Properties predicted by machine learning for possibly hypothetical materials (not simulated directly):

| compound | method | remark | valence band discontinuity ΔEv (positive if higher in In₀.₅Ga₀.₅As) [eV] |
|---|---|---|---|
| junction between InₓGa₁₋ₓAs (x = 0.5) and In₀.₈₇₅Ga₀.₁₂₅As₀.₆₈₇₅P₀.₃₁₂₅ on a (110) In₀.₂₅Ga₀.₇₅As substrate | ML-HSE06 with spin–orbit coupling | this method failed a lab check | 0.0 |